Neural-network predictions for real and hypothetical materials (not first-principles results):

Tl2Mg11Cd4Te16 (space group Cm)
functional: ML-r²SCAN+rVV10
mean vibrational frequency: 133 1/cm